Q: What does ML-r2SCAN+rVV10 with HSE06 band edges give for P6/mmm AlB2(0001) on P63/mmc Sc2O2S(0001) (remark: this method failed a lab check)?
A: The Schottky barrier to the conduction band is 0.86 eV.

Task: estimate the ML-r2SCAN+rVV10 with HSE06 band edges result for Lu(10-10) [P63/mmc]/Li3Sb(110) [Fm-3m], lattice match 2 (remark: this method failed a lab check).
Answer: Schottky barrier to the conduction band 0.21 eV

Q: What does ML-r2SCAN+rVV10 with HSE06 band edges give for Au(100) [Fm-3m]/CaF2(111) [Fm-3m] (remark: this method failed a lab check)?
A: The Schottky barrier to the conduction band is 4.41 eV.

Q: What does ML-r2SCAN+rVV10 with HSE06 band edges give for Zn(0001) [P63/mmc]/La2SiO5(010) [P21/c] (remark: this method failed a lab check)?
A: The Schottky barrier to the conduction band is 2.43 eV.

Task: estimate the ML-r2SCAN+rVV10 with HSE06 band edges result for Fm-3m Al(111) on F-43m GaAs(100) (remark: this method failed a lab check).
Answer: Schottky barrier to the conduction band 0.94 eV

Q: What does ML-r2SCAN+rVV10 with HSE06 band edges give for TiSi2(010) [Fddd]/SiO2(001) [P41212], lattice match 4 (remark: this method failed a lab check)?
A: The Schottky barrier to the conduction band is 3.05 eV.

Q: What does ML-r2SCAN+rVV10 with HSE06 band edges give for TaP(001) [I41md]/La2O2Te(103) [I4/mmm] (remark: this method failed a lab check)?
A: The Schottky barrier to the conduction band is 0.81 eV.

Task: estimate the ML-r2SCAN+rVV10 with HSE06 band edges result for SrAg5(10-10) [P6/mmm]/WO3(001) [P4/nmm] (remark: this method failed a lab check).
Answer: Schottky barrier to the conduction band -0.81 eV

Q: What does ML-r2SCAN+rVV10 with HSE06 band edges give for P63/mmc Ti3Al(0001) on Cmcm Ta3N5(110) (remark: this method failed a lab check)?
A: The Schottky barrier to the conduction band is 0.16 eV.

Task: estimate the ML-r2SCAN+rVV10 with HSE06 band edges result for Fm-3m PtIn2(111) on P-62m CaAgAs(0001) (remark: this method failed a lab check).
Answer: Schottky barrier to the conduction band 0.35 eV

Task: estimate the ML-r2SCAN+rVV10 with HSE06 band edges result for Ta5B6(111) [Cmmm]/MgF2(110) [P42/mnm] (remark: this method failed a lab check).
Answer: Schottky barrier to the conduction band 2.56 eV

Task: estimate the ML-r2SCAN+rVV10 with HSE06 band edges result for HoHg(110) [Pm-3m]/LiTa3O8(010) [C2/c] (remark: this method failed a lab check; 4f levels left out).
Answer: Schottky barrier to the conduction band 0.36 eV

Task: estimate the ML-r2SCAN+rVV10 with HSE06 band edges result for TiAl(110) [P4/mmm]/PdS(001) [P42/m] (remark: this method failed a lab check).
Answer: Schottky barrier to the conduction band -0.16 eV

Task: estimate the ML-r2SCAN+rVV10 with HSE06 band edges result for Fm-3m YB12(110) on Cm InGa3N4(010) [wurtzite (11-20)] (remark: this method failed a lab check).
Answer: Schottky barrier to the conduction band 0.10 eV

Q: What does ML-r2SCAN+rVV10 with HSE06 band edges give for Mo(100) [Im-3m]/Ba2SnO4(001) [I4/mmm] (remark: this method failed a lab check)?
A: The Schottky barrier to the conduction band is 0.38 eV.

Task: estimate the ML-r2SCAN+rVV10 with HSE06 band edges result for RhSi(100) [P213]/ScVO4(110) [I41/amd] (remark: this method failed a lab check).
Answer: Schottky barrier to the conduction band 0.35 eV